According to ML-DFT-HSE06, tetragonal Mn₂Be₂SbN₁₃ [I4̄m2] has an electronic permittivity of 5.53.

At the ML-DFT-r2SCAN level, monoclinic Li₂ZnSiTe₂Se₂ [C2] shows an electronic permittivity by r2SCAN of 5.76.

At the ML-DFT-HSE06 level, monoclinic Li₂Ni₃F₈ [P2₁/c] shows an electronic permittivity of 2.19.

According to ML-DFT-r2SCAN, orthorhombic Sc₂Te₂S [Fddd] has an electronic permittivity by r2SCAN of 10.5.

According to ML-r²SCAN+U and HSE06, La2CuFeO6 [R-3] has an electronic permittivity of 8.3.

At the ML-DFT-r2SCAN level, monoclinic Sr₂Ca₄La₃Nb₃N₁₂ [Cc] shows an electronic permittivity of 6.21.

According to ML-r²SCAN+U and HSE06, orthorhombic SrY₂NiO₅ [Immm] has an electronic permittivity of 3.97.

According to ML-DFT-r2SCAN, cubic Na₂TiS₃O₈ [P2₁3] has an electronic permittivity by r2SCAN of 3.12.

According to ML-DFT-r2SCAN, monoclinic RbCr₃S₅ [C2/m] has an electronic permittivity of 7.87.

According to ML-DFT-HSE06, orthorhombic Au₂SO₄ (aurous sulfate) [Fddd] has an electronic permittivity of 3.67.

According to ML-DFT-HSE06, Ca4Ti6Ni2Ge3O24 [P2/m] has an electronic permittivity of 4.15.

According to ML-DFT-HSE06, Ca2V2Ag2Te3O12 [P4nc] has an electronic permittivity of 4.11.

According to ML-r²SCAN and r²SCAN+rVV10, BaTa2FeCuS8 [P1] has an electronic permittivity of 8.4.

According to ML-PBEsol+U, SnV2O7 [P2/m] has an electronic permittivity of 4.12.

At the ML-DFT-HSE06 level, HfZrO4 [I41md] shows an electronic permittivity of 4.23.

At the ML-DFT-HSE06 level, orthorhombic Ca₂Ag₄Ge₂SeS₇ [Pmn2₁] shows an electronic permittivity of 5.49.

According to ML-r²SCAN and HSE06, monoclinic FeTa₂S₆ [Cm] has an electronic permittivity of 10.3.

According to ML-DFT-HSE06, RbErS2 [R-3m] has an electronic permittivity of 4.34.

At the ML-r²SCANh level, orthorhombic ScInO₃ [Pna2₁] shows an electronic permittivity of 4.16.

According to ML-DFT-r2SCAN, orthorhombic SrCaSc₂V₂O₁₀ [Amm2] has an electronic permittivity of 3.90.

At the ML-DFT-r2SCAN level, trigonal Ra₄Pb₂Zr₅TiO₁₈ [P3̄m1] shows an electronic permittivity by r2SCAN of 5.28.

According to ML-DFT-r2SCAN, monoclinic BaSrB₄Se₁₂ [P2/c] has an electronic permittivity by r2SCAN of 5.95.

At the ML-HSE06, on the structure from r²SCAN+U level, monoclinic Zn₃Fe₃(AsO₄)₄ [P2₁/c] shows an electronic permittivity of 3.25.

At the ML-DFT-HSE06 level, Rb4Si6GeO16 [P21] shows an electronic permittivity of 2.33.

According to ML-DFT-r2SCAN, ScIn3Mo3N10 [I-42m] has an electronic permittivity by r2SCAN of 8.1.

According to ML-DFT-r2SCAN, triclinic Li₂Ga₂Te₃S [P1̄] has an electronic permittivity by r2SCAN of 6.04.

According to ML-DFT-HSE06, orthorhombic Sm₄CrOS₆ [Pmn2₁] has an electronic permittivity of 6.59.

At the ML-PBE0 level, monoclinic NaAlSiO₄ [P2₁/m] shows an electronic permittivity of 2.49.

According to ML-DFT-HSE06, monoclinic SrRe₂O₈ (strontium perrhenate) [C2/m] has an electronic permittivity of 2.82.

According to ML-DFT-r2SCAN, TlGeCl3 [Pna21] has an electronic permittivity by r2SCAN of 3.96.

At the ML-r²SCANh level, monoclinic BaSrCu₂O₄ [P2/c] shows an electronic permittivity of 4.74.

At the ML-DFT-r2SCAN level, monoclinic HoPtF₇ [P2₁/c] shows an electronic permittivity of 2.66.